Compound; Method; Remark; Predicted Tauc gap [eV]
a-Si0.72Ba0.19Zr0.09O1.81; ML-r²SCAN with HSE06's shift; "a learned potential made the glass; this method failed a lab check"; 5.96
amorphous Si47P23Y21Sn9 oxide; ML-r²SCAN with HSE06's shift; "a learned potential made the glass; this method failed a lab check"; 5.57
a-Ge0.26Te0.15Se0.59; ML-r²SCAN with HSE06's shift; "a learned potential made the glass; this method failed a lab check"; 1.39
amorphous Si48Ti38B14 oxide; ML-r²SCAN with HSE06's shift; "a learned potential made the glass; this method failed a lab check"; 4.64
a-Sn0.09Si0.13Te0.78; ML-r²SCAN with HSE06's shift; "a learned potential made the glass; this method failed a lab check"; 0.56
a-Te0.73Al0.17Si0.1O1.92; ML-r²SCAN with HSE06's shift; "a learned potential made the glass; this method failed a lab check"; 3.72
amorphous Zr68Bi21Nb5Ta6 oxide; ML-r²SCAN with HSE06's shift; "a learned potential made the glass; this method failed a lab check"; 4.13
amorphous Sb41Sn4Se55; ML-r²SCAN with HSE06's shift; "a learned potential made the glass; this method failed a lab check"; 1.10
amorphous Al48Na31P11Zr10 oxide; ML-r²SCAN with HSE06's shift; "a learned potential made the glass; this method failed a lab check"; 5.77
amorphous Si43N39P18 oxide; ML-r²SCAN with HSE06's shift; "a learned potential made the glass; this method failed a lab check"; 4.83
a-Al0.43Si0.36Lu0.21O1.68; ML-r²SCAN with HSE06's shift; "a learned potential made the glass; this method failed a lab check"; 6.13
glassy AlZrTiOx (Al:Zr:Ti = 71:20:9); ML-r²SCAN with HSE06's shift; "a learned potential made the glass; this method failed a lab check"; 4.45
a-Hf0.56Al0.31Zr0.13O1.85; ML-r²SCAN with HSE06's shift; "a learned potential made the glass; this method failed a lab check"; 5.48
amorphous N39Ti32Zr29 oxide; ML-r²SCAN with HSE06's shift; "a learned potential made the glass; this method failed a lab check"; 4.01
amorphous aluminum silicon oxynitride (Si/(Al+Si) = 0.16, N/(N+O) = 0.12); ML-r²SCAN with HSE06's shift; "a learned potential made the glass; this method failed a lab check"; 5.35
amorphous silicon aluminum zirconium oxynitride (Al/(Si+Al+Zr) = 0.31, Zr/(Si+Al+Zr) = 0.08, N/(N+O) = 0.33); ML-r²SCAN with HSE06's shift; "a learned potential made the glass; this method failed a lab check"; 4.26
a-Li0.4Si0.41Al0.19O1.3; ML-r²SCAN with HSE06's shift; "a learned potential made the glass; this method failed a lab check"; 6.42
a-Ge0.13Si0.09Te0.78; ML-r²SCAN with HSE06's shift; "a learned potential made the glass; this method failed a lab check"; 0.68
amorphous S64Ca27Zr9 oxide; ML-r²SCAN with HSE06's shift; "a learned potential made the glass; this method failed a lab check"; 5.80
a-Sn0.62Mg0.21Al0.17O1.7; ML-r²SCAN with HSE06's shift; "a learned potential made the glass; this method failed a lab check"; 2.80
a-Ti0.71Nb0.26Zr0.03O2.13; ML-r²SCAN with HSE06's shift; "a learned potential made the glass; this method failed a lab check"; 4.04
a-Si0.08Sb0.38Te0.54; ML-r²SCAN with HSE06's shift; "a learned potential made the glass; this method failed a lab check"; 0.74
amorphous yttrium lanthanum oxynitride (La/(Y+La) = 0.3, N/(N+O) = 0.22); ML-r²SCAN with HSE06's shift; "a learned potential made the glass; this method failed a lab check"; 3.21
amorphous Cr47Hf43Ba10 oxide; ML-r²SCAN with HSE06's shift; "a learned potential made the glass; this method failed a lab check"; 3.89
a-Al0.72Mg0.28O1.36; ML-r²SCAN with HSE06's shift; "a learned potential made the glass; this method failed a lab check"; 5.14
a-Zr0.97Al0.03O1.99; ML-r²SCAN with HSE06's shift; "a learned potential made the glass; this method failed a lab check"; 5.06
amorphous silicon aluminum yttrium oxynitride (Al/(Si+Al+Y) = 0.32, Y/(Si+Al+Y) = 0.17, N/(N+O) = 0.23); ML-r²SCAN with HSE06's shift; "a learned potential made the glass; this method failed a lab check"; 5.23
amorphous boron calcium aluminum oxynitride (Ca/(B+Ca+Al) = 0.38, Al/(B+Ca+Al) = 0.03, N/(N+O) = 0.44); ML-r²SCAN with HSE06's shift; "a learned potential made the glass; this method failed a lab check"; 4.73
a-Zr0.46Si0.43Sr0.11O1.89; ML-r²SCAN with HSE06's shift; "a learned potential made the glass; this method failed a lab check"; 5.56
a-Al0.68Ca0.25Si0.07O1.41; ML-r²SCAN with HSE06's shift; "a learned potential made the glass; this method failed a lab check"; 5.65
a-Si0.69Al0.25Ti0.06O1.88; ML-r²SCAN with HSE06's shift; "a learned potential made the glass; this method failed a lab check"; 4.69
a-Si0.82Ta0.18O2.09; ML-r²SCAN with HSE06's shift; "a learned potential made the glass; this method failed a lab check"; 5.61